Surrogate-model predictions

P63/mmc Zr(10-10) on Pmn21 Cu2CdSiSe4(110) | ML-predicted r²SCAN+rVV10 (remark: this method failed a lab check: work of separation) | work of separation 2 J m⁻²